Estimates from a network trained on simulations (not calculations).

Task: estimate the ML-r2SCAN+rVV10 result for Ge0.69Zr0.2Hf0.06Ta0.05O2.025 glass (remark: a learned potential made the glass).
Answer: volumetric mass density 4.64 g/cm^3

Q: What does ML-r2SCAN give for hexagonal Mg2Sr [P6_3/mmc, No. 194]?
A: The G-modulus is 17.7 GPa.